# Machine-learning estimates for real and hypothetical materials

With ML-DFT-r2SCAN, we obtain for LaIr5 on AlGaAs2(001) an interface energy of -0.5 J/m². Calculations on the Fe2NiB (213) surface (space group I-4, No. 82) with ML-DFT-r2SCAN yield an adsorption energy of S by r2SCAN of -2.3 eV. Calculations on the Mo3Ge (100) surface (space group Pm-3n, No. 223) with ML-DFT-r2SCAN yield an adsorption energy of CO by r2SCAN of -2.0 eV. Calculations on amorphous Hf46Zr31Al23 oxynitride with 55% N with ML-r2SCAN with HSE06's shift (remark: a learned potential made the glass; this method failed a lab check) yield an estimated Tauc gap of 3.2 eV.